Machine-learning estimates, not calculations

Formula, Method, Remark, Ideal work of separation [J m-2]
Ni3Ge(111) with a NbIr(101) overlayer, surrogate r2SCAN+rVV10, -, 4.3
Pm-3m ThTe(111) on R-3m Sb2Te3(0001), surrogate r2SCAN+rVV10, this method failed a lab check: work of separation, 2.2
YbSi2(11-20) with a Ti3AlC2(0001) overlayer, surrogate r2SCAN+rVV10, -, 3.2
DyH2(111) with a HfTe2(0001) overlayer, surrogate r2SCAN+rVV10, -, 0.9